Neither calculated nor measured, every value below is a machine-learned model's estimate of what the named method would find. Some random noise has been added.

Result for B-terminated ScB2(11-21) (aluminium diboride structure) coated with W(110), with a sheet density of 9.5e14 F atoms per cm² at the boundary (remark: not checked against measurements), ML-estimated r2SCAN level, separation energy per unit area (after relaxation, impurity kept on the side that minimizes the energy): about 0.7 J m⁻².
For an overlayer of Sn(100) on TaC(001) (rock salt structure) with 6.4 atoms of S per square nanometre at the buried interface (remark: this method has passed no lab check, and failed one on pairs that react), the work of separation after relaxation at the ML-estimated r2SCAN+rVV10 level of theory is 0.9 J m⁻².
The short answer is that the ML-estimated r2SCAN relaxed film-substrate work of separation for a film of Ag(111) on VN(001) (rock salt structure) with P at a coverage of 0.33 ML at the interface (remark: not checked against measurements) is about 0.49 J m⁻².
Estimated separation energy per unit area (after relaxation, impurity kept on the side that minimizes the energy) for an interface holding 1.2e15 Al atoms per square centimetre between Ag(111) and OsO2(101) (rutile structure) (remark: not checked against measurements) (ML-estimated r2SCAN): 1.82 J m⁻².
The ML-estimated r2SCAN+rVV10 prediction for the relaxed work of separation of the NiAl(110)/Mo2C(111) (ζ-Fe2N structure) interface with 4.1 B atoms per square nanometre (remark: this method has passed no lab check, and failed one on pairs that react) is 3.65 J m⁻².
System: the Pt(111)/HfO2(101) (tetragonal zirconia structure) interface after the addition of H at a coverage of 0.71 ML (remark: this method failed a lab check: a work of adhesion's change between two substrates); functional: ML-estimated r2SCAN+rVV10; interfacial work of separation: 0.5 J m⁻².
For a system consisting of the Pd(001)-on-W-terminated W2B(001) (CuAl2 structure) interface carrying 13.0 atoms/nm² of O (remark: not checked against measurements), the ML-estimated r2SCAN relaxed film-substrate work of separation is 0.9 J m⁻².
Within ML-estimated r2SCAN, the relaxed work of separation (cost per unit area of detaching the film, with the impurity on the more favourable face) for a film of Co(0001) on Y2O3(110) (bixbyite structure) with Cl at an areal density of 12.6 nm^-2 at the interface (remark: not checked against measurements) comes to 0.40 J m⁻².
